{"compound": "K2SnAs2O6", "space_group": "P-3", "method": "ML-r2SCAN+rVV10", "remark": "without LO-TO splitting", "top optical phonon [cm⁻¹]": 805}
{"compound": "barium metaniobate", "space_group": "#12", "method": "ML-HSE06", "remark": "without LO-TO splitting", "top optical phonon [cm⁻¹]": 851}
{"compound": "Ba₂InGa₁₀Cu₃S₂₀", "space_group": "#2", "method": "ML-r2SCAN", "remark": "without LO-TO splitting", "top optical phonon [cm⁻¹]": 413}
{"compound": "lanthanum indium oxide", "space_group": "#11", "method": "ML-r2SCAN", "remark": "without LO-TO splitting", "top optical phonon [cm⁻¹]": 621}
{"compound": "La₂MgMnO₆", "space_group": "#4", "method": "ML-r2SCAN+U", "remark": "without LO-TO splitting", "top optical phonon [cm⁻¹]": 706}
{"compound": "Ba₃Fe₂(SeO₃)₆", "space_group": "#167", "method": "ML-r2SCAN+U", "remark": "without LO-TO splitting", "top optical phonon [cm⁻¹]": 852}
{"compound": "SbAsS₃", "space_group": "#62", "method": "ML-r2SCAN+rVV10", "remark": "without LO-TO splitting", "top optical phonon [cm⁻¹]": 358}
{"compound": "InSc(BO₃)₂", "space_group": "#5", "method": "ML-r2SCAN", "remark": "without LO-TO splitting", "top optical phonon [cm⁻¹]": 1294}
{"compound": "Mo₃Y₈", "space_group": "#12", "method": "ML-r2SCAN", "remark": "without LO-TO splitting", "top optical phonon [cm⁻¹]": 206}
{"compound": "Li₂PbGeO₄", "space_group": "#31", "method": "ML-r2SCAN", "remark": "without LO-TO splitting", "top optical phonon [cm⁻¹]": 774}
{"compound": "MgFeYO₄", "space_group": "#74", "method": "ML-r2SCAN+U", "remark": "without LO-TO splitting", "top optical phonon [cm⁻¹]": 650}
{"compound": "CaNi2", "space_group": "Fd-3m", "method": "ML-r2SCAN", "remark": "without LO-TO splitting", "top optical phonon [cm⁻¹]": 265}